Machine-learning estimates, not calculations

ZnTe in F-43m, vanadium migration by the interstitial mechanism, zinc-blende, charge +2 by ML-estimated DFT (r2SCAN) -> migration barrier 1.27 eV